- amorphous ZrO2–crystalline Ni3Ti interface, with 2 O/nm² at the interface: ML-r2SCAN meta-GGA (remark: a learned potential made the glass) unrelaxed work of adhesion 3.93 J m-2
- largely disordered Lu on amorphous HfO2: ML-r2SCAN meta-GGA (remark: a learned potential made the glass) unrelaxed work of adhesion 4.81 J m-2
- amorphous HfSiO4–crystalline HfWC2 interface: ML-r2SCAN meta-GGA (remark: a learned potential made the glass) unrelaxed work of adhesion 1.34 J m-2
- NbSr on amorphous HfO2: ML-r2SCAN meta-GGA (remark: a learned potential made the glass) unrelaxed work of adhesion 2.55 J m-2
- amorphous HfO2–SrMo interface: ML-r2SCAN meta-GGA (remark: a learned potential made the glass) unrelaxed work of adhesion 2.54 J m-2
- amorphous HfO2–crystalline V3ZrN4 interface: ML-r2SCAN meta-GGA (remark: a learned potential made the glass) unrelaxed work of adhesion 1.89 J m-2
- amorphous Al2O3–Zr3Cr interface: ML-r2SCAN meta-GGA (remark: a learned potential made the glass) unrelaxed work of adhesion 3.62 J m-2
- amorphous ZrO2–CoTl interface: ML-r2SCAN meta-GGA (remark: a learned potential made the glass) unrelaxed work of adhesion 0.28 J m-2
- amorphous ZrO2–crystalline HfZrN2 interface: ML-r2SCAN meta-GGA (remark: a learned potential made the glass) unrelaxed work of adhesion 2.41 J m-2
- amorphous Al2O3–crystalline NbRe interface, with 7 O/nm² at the interface: ML-r2SCAN meta-GGA (remark: a learned potential made the glass) unrelaxed work of adhesion 2.22 J m-2
- crystalline Hf3Ni on amorphous Al2O3 with 2 O/nm² between them: ML-r2SCAN meta-GGA (remark: a learned potential made the glass) unrelaxed work of adhesion 3.60 J m-2
- amorphous Al2O3–SrZr interface: ML-r2SCAN meta-GGA (remark: a learned potential made the glass) unrelaxed work of adhesion 2.52 J m-2